{"compound": "film of SnS(100) (Pnma) on ZnSe(110) (F-43m)", "method": "ML-r2SCAN+rVV10 with HSE06 band edges", "CBM of the film relative to the substrate [eV]": 0.09}
{"compound": "film of CaF2(111) (Fm-3m) on 4H SiC(0001)A", "method": "ML-r2SCAN+rVV10 with HSE06 band edges", "CBM of the film relative to the substrate [eV]": 0.68}